A fitted model's guesses for materials that may not exist (not calculations):

triclinic O₁₄P₄SrTl₂ (space group P-1, no. 2), (001) slab, from the bulk band edges by ML-r²SCAN+U => ionization potential 7.5 eV
monoclinic Y₂WO₆ (yttrium oxytungstate) (space group C2/c, no. 15) by ML-r2SCAN => electronic permittivity 4.3
amorphous Ge25Te53S22 by ML-r²SCAN+D3 (remark: a learned potential made the glass) => formation energy 0.0 eV/atom
orthorhombic Cu₁₀O₆Sr (space group Pnna, no. 52) by ML-HSE06, on the structure from r²SCAN+U => electronic permittivity 5.3
orthorhombic Eu₄MgPb₂Rh₂Zn (space group Pnma, no. 62) by ML-r2SCAN => estimated band gap 0.0 eV
P3₁21 gallium phosphate (0001) with a Fm-3m potassium hexachloropalladate(IV) (111) overlayer by ML-r²SCAN+rVV10 with HSE06 band edges => valence offset (film less substrate) 0.2 eV
glassy 44.9Ta₂O₅–42GeO₂–13BaO (mol%) by ML-r²SCAN+rVV10 (remark: a learned potential made the glass) => formation energy -2.7 eV/atom
crystalline HfW/zirconia interface by ML-r2SCAN (remark: a learned potential made the glass; this method failed a lab check) => effective work function 3.6 eV
monoclinic BaGeO₈P₂ (space group C2/m, no. 12), nitrogen on the oxygen site (N_O) by ML-HSE06 (remark: further charges may be stable) => transition level above valence band (0/-1) 2.6 eV
monoclinic GaIn₇O₁₂ (space group C2/c, no. 15), fluorine on the oxygen site (F_O) by ML-HSE06 (remark: further charges may be stable) => transition level above valence band (+1/0) 2.7 eV
fcc platinum, dilute Si dopant by ML-r2SCAN => heat of solution from its element -1.4 eV
orthorhombic Ca₂Sb₂Zn (space group Ibam, no. 72), (010) slab, from the bulk band edges by ML-HSE06 => ionization potential 3.6 eV
hexagonal Al₃Hf₇N₆Nb₂Rb (space group P6₃/mmc, no. 194) by ML-r2SCAN => bulk modulus 145 GPa
triclinic C₁₃H₁₆ClTiOS (space group P-1, no. 2) by ML-HSE06 => estimated band gap 3.1 eV
magnesium sulfide/GaAsP (P content 6.25%), (110) orientation, at the in-plane lattice constant of GaAs by ML-HSE06 + spin-orbit coupling (remark: this method failed a lab check) => electron barrier from the first layer into the second -0.5 eV
triclinic NaNiO₄V (space group P1, no. 1) by ML-DD-RSH-CAM with spin-orbit coupling => estimated band gap 5.4 eV